Estimated by a model fitted to DFT

| compound | method | remark | W_sep [J m-2] |
|---|---|---|---|
| Pnma NiSi(011) on I41/amd TbAsO4(110) | estimated r2SCAN+rVV10 | this method failed a lab check: work of separation | 1.3 |
| Sc(0001)/TiSi2(010) (C54 structure) interface | estimated r2SCAN+rVV10 | this method has passed no lab check, and failed one on pairs that react | 3.36 |
| P42/mnm IrO2(110) on P63/mmc Mo2GaC(10-10) | estimated r2SCAN+rVV10 | - | 2.43 |
| TiSi2(021) [Cmcm] on a TmMg(110) [Pm-3m] substrate | estimated r2SCAN+rVV10 | - | 2.83 |